Rough figures, taken from calculations and perturbed at random

Sc2O3 (Ia-3), tin migration by the interstitial mechanism, bixbyite, charge +4 by approximate r2SCAN → migration barrier (in all three dimensions) 2.54 eV
3C-SiC, nearest-neighbour configuration of O occupying one C site and the O_C substitutional defect by approximate HSE06 → binding energy (positive if they attract) (between neutral defects) 0.54 eV
monoclinic HfO2 (P21/c), Ti_Hf-V_Hf pair by approximate HSE06 (remark: Ti_Hf–v_Hf(-4) may not be converged; Ti_Hf–v_Hf can rearrange into a lower defect; v_Hf(-4) may not be converged) → association energy for Ti_Hf(0) + v_Hf(-4) → Ti_Hf–v_Hf(-4) 0.41 eV
diamond, Ge at a site normally held by C and a vacancy left by a missing C atom on neighbouring sites by approximate HSE06 → transition level above valence band (0/-1) 2.13 eV
rhombohedral LaAlO3 (R-3c), nearest-neighbor pair of a missing oxygen atom and nitrogen at an oxygen site by approximate HSE06 (remark: N_O–v_O(+6) may not be converged) → defect-pair binding energy for N_O(+4) + v_O(+2) → N_O–v_O(+6) -0.25 eV
diamond cubic Si, Sb substituting for Si next to the Ni interstitial by approximate HSE06 → charge-neutral pair binding energy -0.64 eV
wurtzite GaN (P63mc), Si on Ga's site next to interstitial H by approximate HSE06 → neutral binding energy 1.53 eV
α-quartz SiO2, nearest-neighbour configuration of Sn on the Si sublattice and an empty O lattice site by approximate HSE06 → E_B (neutral) 2.01 eV
monoclinic ZrO2, complex of Ge at a Zr site and substitutional Sc on the Zr sublattice by approximate HSE06 → transition level for -1/-3 relative to the VBM 4.24 eV
alpha-Al2O3 (R-3c), substitutional F on the O sublattice next to an O atom at an interstitial site by approximate HSE06 (remark: the host may rearrange around F_O–O_i(+2); the host may rearrange around F_O–O_i(+1)) → +2/+1 transition level relative to the CBM (downward) 7.18 eV
Y2O3, +1 state of Cl_O bound to a nearest-neighbour O vacancy, bixbyite by approximate r2SCAN (remark: At the highest saddle the closed shell isn't the lowest electronic state; If the spin changes on the way, to 2 unpaired electrons, the barrier in r2SCAN could be as low as 2.29 eV) → migration barrier (in all three dimensions) 2.86 eV
β-Ga2O3, nearest-neighbor pair of a Zn_Ga substitution and Ti substituting for Ga by approximate HSE06 → neutral complex dissociation energy 2.92 eV
HfZrO4 (Pc), H interstitial beside Ta replacing a Hf atom, an ordered alloy by approximate HSE06 → binding energy for all-neutral constituents 2.29 eV
wurtzite AlN, Ge_Al-Li_Al pair by approximate HSE06 → stabilization energy of the pair in Ge_Al(+1) + Li_Al(0) → Ge_Al–Li_Al(+1) 0.05 eV
wurtzite ZnO, S_O-S_O complex by approximate HSE06 → binding energy, neutral complex from neutral partners -0.41 eV
diamond-cubic Ge (Fd-3m), Sb substituting for Ge paired with an extra, interstitial O atom by approximate HSE06 → binding energy (positive if they attract) (Fermi level at mid-gap) 0.11 eV
bulk 2H-MoS2, nearest-neighbour pair of P substituting for S and N occupying one S site by approximate HSE06 → binding energy (attraction positive) for N_S(0) + P_S(-1) + h⁺ → N_S–P_S(0) 0.69 eV